Surrogate-model predictions for materials that may not exist (not calculations):

We ran ML-HSE06 + spin-orbit coupling on In0.5625Al0.4375As0.875Sb0.125/Al0.0625Ga0.9375As on InP(001) (remark: this method failed a lab check) and found that its conduction-band edge of Al0.0625Ga0.9375As above that of In0.5625Al0.4375As0.875Sb0.125 is -0.15 eV.